monolayer PtS2 on Sb(0001) | ML-r2SCAN+rVV10 | unrelaxed work of separation W_sep: 0.3 J/m^2
orthorhombic AgRh2Ni3 intermetallic [No. 65] | ML-DFT (r2SCAN) | formation energy per atom: 0.1 eV/atom